AgAlNa4 (Fmmm, orthorhombic), (102) facet; ML-r2SCAN meta-GGA; work function 2.70 eV
Co(0001) on HfO2(210) (polar orthorhombic hafnia structure); ML-r²SCAN+rVV10 with HSE06 band edges; φBn 2.66 eV